Properties predicted by machine learning for known or invented materials

cubic gallium nitride (110) contacted by cubic niobium-germanium(111)
functional: ML-r2SCAN+rVV10 with HSE06 band edges
remark: this method failed a lab check
electron barrier: 0.82 eV

Pb2TiNa [P4/mmm], (1 0 3) surface plane
functional: ML-DFT (LDA)
work function: 3.68 eV